* amorphous Ta69Bi27Na4 oxide: ML-r2SCAN with HSE06's shift (remark: a learned potential made the glass; this method failed a lab check) predicted Tauc gap 4.28 eV
* a-Si<sub>33</sub>As<sub>12</sub>Te<sub>55</sub> (at.%): ML-r2SCAN with HSE06's shift (remark: a learned potential made the glass; this method failed a lab check) predicted Tauc gap 1.11 eV
* amorphous Ta46Hf30Ba24 oxide: ML-r2SCAN with HSE06's shift (remark: a learned potential made the glass; this method failed a lab check) predicted Tauc gap 5.06 eV
* a-Y<sub>2</sub>O<sub>3</sub>–Ta<sub>2</sub>O<sub>5</sub>–SiO<sub>2</sub> (45.7 mol% Y<sub>2</sub>O<sub>3</sub>, 26.7 mol% Ta<sub>2</sub>O<sub>5</sub>, 27.6 mol% SiO<sub>2</sub>): ML-r2SCAN with HSE06's shift (remark: a learned potential made the glass; this method failed a lab check) predicted Tauc gap 5.16 eV
* a-ZrO<sub>2</sub>–MgO–SiO<sub>2</sub> (71 mol% ZrO<sub>2</sub>, 16 mol% MgO, 13 mol% SiO<sub>2</sub>): ML-r2SCAN with HSE06's shift (remark: a learned potential made the glass; this method failed a lab check) predicted Tauc gap 5.28 eV
* a-SiO<sub>2</sub>–Y<sub>2</sub>O<sub>3</sub>–Al<sub>2</sub>O<sub>3</sub> (92.5 mol% SiO<sub>2</sub>, 6.5 mol% Y<sub>2</sub>O<sub>3</sub>, 1.1 mol% Al<sub>2</sub>O<sub>3</sub>): ML-r2SCAN with HSE06's shift (remark: a learned potential made the glass; this method failed a lab check) predicted Tauc gap 6.76 eV
* a-In<sub>10</sub>Si<sub>23</sub>Se<sub>67</sub> (at.%): ML-r2SCAN with HSE06's shift (remark: a learned potential made the glass; this method failed a lab check) predicted Tauc gap 2.10 eV
* amorphous La35Ga35Al30 oxide: ML-r2SCAN with HSE06's shift (remark: a learned potential made the glass; this method failed a lab check) predicted Tauc gap 5.02 eV
* a-La<sub>2</sub>O<sub>3</sub>–Y<sub>2</sub>O<sub>3</sub> (59 mol% La<sub>2</sub>O<sub>3</sub>, 41 mol% Y<sub>2</sub>O<sub>3</sub>): ML-r2SCAN with HSE06's shift (remark: a learned potential made the glass; this method failed a lab check) predicted Tauc gap 5.01 eV
* a-TiO<sub>2</sub>–La<sub>2</sub>O<sub>3</sub>–ZrO<sub>2</sub> (90.1 mol% TiO<sub>2</sub>, 4.7 mol% La<sub>2</sub>O<sub>3</sub>, 5.2 mol% ZrO<sub>2</sub>): ML-r2SCAN with HSE06's shift (remark: a learned potential made the glass; this method failed a lab check) predicted Tauc gap 4.08 eV
* amorphous Sn46W23In20Hf11 oxide: ML-r2SCAN with HSE06's shift (remark: a learned potential made the glass; this method failed a lab check) predicted Tauc gap 3.57 eV
* a-ZrO<sub>2</sub>–Bi<sub>2</sub>O<sub>3</sub>–TeO<sub>2</sub> (67.9 mol% ZrO<sub>2</sub>, 19 mol% Bi<sub>2</sub>O<sub>3</sub>, 13.1 mol% TeO<sub>2</sub>): ML-r2SCAN with HSE06's shift (remark: a learned potential made the glass; this method failed a lab check) predicted Tauc gap 3.77 eV
* a-Ge<sub>8</sub>P<sub>8</sub>Te<sub>40</sub>Se<sub>44</sub> (at.%): ML-r2SCAN with HSE06's shift (remark: a learned potential made the glass; this method failed a lab check) predicted Tauc gap 0.91 eV
* a-Zr<sub>14</sub>As<sub>54</sub>Se<sub>32</sub> (at.%): ML-r2SCAN with HSE06's shift (remark: a learned potential made the glass; this method failed a lab check) predicted Tauc gap 1.27 eV
* amorphous Nb54Ta46 oxide: ML-r2SCAN with HSE06's shift (remark: a learned potential made the glass; this method failed a lab check) predicted Tauc gap 4.26 eV
* amorphous Hf62Al27Au8La3 oxide: ML-r2SCAN with HSE06's shift (remark: a learned potential made the glass; this method failed a lab check) predicted Tauc gap 4.67 eV
* amorphous Fe82P18 oxide: ML-r2SCAN with HSE06's shift (remark: a learned potential made the glass; this method failed a lab check) predicted Tauc gap 4.04 eV
* a-SiO<sub>2</sub>–HfO<sub>2</sub> (90 mol% SiO<sub>2</sub>, 10 mol% HfO<sub>2</sub>): ML-r2SCAN with HSE06's shift (remark: a learned potential made the glass; this method failed a lab check) predicted Tauc gap 6.72 eV
* a-Ge<sub>8</sub>Te<sub>17</sub>S<sub>75</sub> (at.%): ML-r2SCAN with HSE06's shift (remark: a learned potential made the glass; this method failed a lab check) predicted Tauc gap 1.44 eV
* amorphous Si25Te41Se34: ML-r2SCAN with HSE06's shift (remark: a learned potential made the glass; this method failed a lab check) predicted Tauc gap 1.23 eV
* amorphous B55Si27Ir18 oxide: ML-r2SCAN with HSE06's shift (remark: a learned potential made the glass; this method failed a lab check) predicted Tauc gap 4.96 eV
* amorphous Ge18Sb3Se59Te20: ML-r2SCAN with HSE06's shift (remark: a learned potential made the glass; this method failed a lab check) predicted Tauc gap 1.27 eV
* a-TiO<sub>2</sub>–ZrO<sub>2</sub>–La<sub>2</sub>O<sub>3</sub>–WO<sub>3</sub> (65.2 mol% TiO<sub>2</sub>, 21.7 mol% ZrO<sub>2</sub>, 8.7 mol% La<sub>2</sub>O<sub>3</sub>, 4.3 mol% WO<sub>3</sub>): ML-r2SCAN with HSE06's shift (remark: a learned potential made the glass; this method failed a lab check) predicted Tauc gap 4.18 eV
* a-SiO<sub>2</sub>–Al<sub>2</sub>O<sub>3</sub>–Y<sub>2</sub>O<sub>3</sub>–P<sub>2</sub>O<sub>5</sub> (61.1 mol% SiO<sub>2</sub>, 24.3 mol% Al<sub>2</sub>O<sub>3</sub>, 9.7 mol% Y<sub>2</sub>O<sub>3</sub>, 4.9 mol% P<sub>2</sub>O<sub>5</sub>): ML-r2SCAN with HSE06's shift (remark: a learned potential made the glass; this method failed a lab check) predicted Tauc gap 6.58 eV
* amorphous Al66B34 oxide: ML-r2SCAN with HSE06's shift (remark: a learned potential made the glass; this method failed a lab check) predicted Tauc gap 6.30 eV
* a-La<sub>2</sub>O<sub>3</sub>–HfO<sub>2</sub>–Al<sub>2</sub>O<sub>3</sub>–Ta<sub>2</sub>O<sub>5</sub> (39.8 mol% La<sub>2</sub>O<sub>3</sub>, 37.4 mol% HfO<sub>2</sub>, 16.3 mol% Al<sub>2</sub>O<sub>3</sub>, 6.5 mol% Ta<sub>2</sub>O<sub>5</sub>): ML-r2SCAN with HSE06's shift (remark: a learned potential made the glass; this method failed a lab check) predicted Tauc gap 5.34 eV
* a-Ge<sub>46</sub>P<sub>30</sub>Te<sub>24</sub> (at.%): ML-r2SCAN with HSE06's shift (remark: a learned potential made the glass; this method failed a lab check) predicted Tauc gap 0.33 eV
* amorphous Si56Zr44 oxide: ML-r2SCAN with HSE06's shift (remark: a learned potential made the glass; this method failed a lab check) predicted Tauc gap 5.66 eV
* amorphous N65Zr24Hf8Si3 oxide: ML-r2SCAN with HSE06's shift (remark: a learned potential made the glass; this method failed a lab check) predicted Tauc gap 4.36 eV
* amorphous Sr53Se28Te19: ML-r2SCAN with HSE06's shift (remark: a learned potential made the glass; this method failed a lab check) predicted Tauc gap 2.39 eV
* a-Si<sub>0.89</sub>Ba<sub>0.06</sub>Te<sub>0.05</sub>O<sub>0.78</sub>N<sub>0.78</sub>: ML-r2SCAN with HSE06's shift (remark: a learned potential made the glass; this method failed a lab check) predicted Tauc gap 4.46 eV
* a-Y<sub>2</sub>O<sub>3</sub>–Al<sub>2</sub>O<sub>3</sub>–SiO<sub>2</sub> (41.3 mol% Y<sub>2</sub>O<sub>3</sub>, 24 mol% Al<sub>2</sub>O<sub>3</sub>, 34.7 mol% SiO<sub>2</sub>): ML-r2SCAN with HSE06's shift (remark: a learned potential made the glass; this method failed a lab check) predicted Tauc gap 5.94 eV